DyTi₃B₅OsPt₃ (Pnma) was studied in ML-DFT-r2SCAN, where its elastic constant (C44) equals 134.4 GPa. Within ML-DFT-r2SCAN, La₅Mn₂Al₇Cr₆ (I4/mmm) is found to have a resistivity times mean free path along worst axis of 98 ×10⁻¹⁶ Ω m². Within ML-DFT-r2SCAN, Pm₄ZrZn₅Rh₈ (I4̄2m) is found to have a reflectance (450 nm) of 51.5 %. Rb4B2W3O6F16 (P-1) was studied in ML-r2SCAN shifted to the HSE06 gap, where its refractive index at long wavelengths equals 1.574.